Estimates, from a fitted model

Table. ML-estimated band gap [eV].
Cs0.96Rb0.04Au3Se2: 2.0
YGa2N2: 2.0
KSrP: 1.3
C2 Rb6B11H5O22: 6.5
Eu0.94La0.06Cl: 1.5
La5As2Cl3O9: 4.3
Cu2Cd0.9Mn0.1GeS4: 2.0
Bi2Te2.95Se0.05: 0.18